A fitted model's guesses for materials that may not exist

Within ML-r²SCAN+rVV10 shifted to the HSE06 gap, Bi3Ga4Cs4PH4 (C2/c) is found to have an α at 589 nm (direct transitions only) of 10.8 per μm.